Estimates for ideal, clean interfaces

| compound | theory | remark | work of separation [J m⁻²] |
|---|---|---|---|
| Cmcm ZrSi(001) on I4/m CsAgO(101) | surrogate r2SCAN+rVV10 | this method failed a lab check: work of separation | 1.52 |
| R-3m NaInSe2(10-14) on Fm-3m RbF(100) | surrogate r2SCAN+rVV10 | - | 0.44 |
| MgSe (100) covered by Ti2InN (0001) | surrogate r2SCAN+rVV10 | this method failed a lab check: work of separation | 2.01 |
| bcc W (111) covered by TbHg (111) | surrogate r2SCAN+rVV10 | - | 3.57 |
| P-6m2 NbN(10-11) on Fm-3m Co2MnGa(110) | surrogate r2SCAN+rVV10 | - | 3.92 |
| Fd-3m SrPd2(110) on Fd-3m TiW(110) [bcc (110)] | surrogate r2SCAN+rVV10 | - | 3.41 |
| SrO2 (001) covered by MgI2 (0001) | surrogate r2SCAN+rVV10 | - | 0.25 |
| F-43m TmNiSb(110) on F-43m HoNiSb(110) | surrogate r2SCAN+rVV10 | - | 2.86 |
| ScNiSb (100) covered by TiCoSb (110) | surrogate r2SCAN+rVV10 | - | 2.11 |
| film of Na (110) on WO2 (111) (tugarinovite type) | surrogate r2SCAN+rVV10 | this method has passed no lab check, and failed one on pairs that react | 1.07 |
| Fm-3m Ag(100) on Fm-3m K2Te(111) | surrogate r2SCAN+rVV10 | this method failed a lab check: work of separation | 0.38 |
| film of Na (110) on Mo2B (101) (CuAl2 type) | surrogate r2SCAN+rVV10 | this method has passed no lab check, and failed one on pairs that react | 1.46 |
| P63/mmc Cr2AlC(0001) on P42/mnm SnO2(110) | surrogate r2SCAN+rVV10 | this method failed a lab check: work of separation | 2.85 |
| ThIr5 (10-10) covered by TiSe (10-10) | surrogate r2SCAN+rVV10 | - | 3.01 |
| P63mc InN(11-20) on Fm-3m CsF(110) | surrogate r2SCAN+rVV10 | - | 0.68 |
| R-3c NaNO3(10-11) on I-42m Cu2ZnGeS4(001) | surrogate r2SCAN+rVV10 | - | 0.37 |